Surrogate-model predictions

1. Y3Al5O12 [Ia-3d], Sn migration by the interstitial mechanism, garnet, charge +4: surrogate HSE06 hybrid DFT migration barrier 1.61 eV